Estimated by a model fitted to DFT

formula & theory & remark & ideal work of separation (W$_{sep}$) [J/m2] \\
\hline
Cmcm HfSi2(010) on Cmcm La3TaO7(001) & ML-estimated r2SCAN+rVV10 & this method failed a lab check: work of separation & 2.42 \\
rhombohedral Ti$_{5}$Al$_{2}$C$_{3}$ (0001) with a tetragonal WB (001) overlayer & ML-estimated r2SCAN+rVV10 & - & 5.31 \\
PbFCl-type NdOCl (001) with a cubic BP (100) overlayer & ML-estimated r2SCAN+rVV10 & - & 0.34 \\
P4/mmm CoPt(001) on P4/nmm PrSF(001) & ML-estimated r2SCAN+rVV10 & this method failed a lab check: work of separation & 2.17 \\